Properties predicted by machine learning:

Ni(001)/ZrO2-ended BaZrO3(001) interface
functional: ML-r2SCAN+rVV10 with HSE06 band edges
electron injection barrier: 1.73 eV

Bi(0001)/PbWO4(101) interface
functional: ML-r2SCAN+rVV10 with HSE06 band edges
electron injection barrier: 2.06 eV

V(110)/MgAl2O4(001) interface
functional: ML-r2SCAN+rVV10 with HSE06 band edges
electron injection barrier: 2.41 eV

Cd(0001) on LiF(001) (rock salt structure)
functional: ML-r2SCAN+rVV10 with HSE06 band edges
electron injection barrier: 5.93 eV